Bi$_4$Nb$_{10}$HfTeO$_{36}$ (P1, no. 1) by ML-r²SCAN => bulk modulus K 109 GPa
Mg2V4Ga6Pt (R3m) by ML-r²SCAN => bulk modulus K 108 GPa
PaMnSi$_2$ (Pnma, no. 62) by ML-GGA-PBEsol => bulk modulus K 167 GPa
In3TcTe6Au4S (P21/c) by ML-r2SCAN+rVV10 => bulk modulus K 36 GPa
Sr$_2$(O$_2$)F$_2$ (C2/m, no. 12) by ML-r2SCAN+rVV10 => bulk modulus K 82 GPa
NiCoO$_4$ (P2$_1$/c, no. 14) by ML-r²SCAN => bulk modulus K 222 GPa
HfTa$_8$Ti$_7$InSn$_7$ (Cmmm, no. 65) by ML-r²SCAN => bulk modulus K 142 GPa
Ti$_2$CrB$_2$ (P4/mbm, no. 127) by ML-r²SCAN => bulk modulus K 216 GPa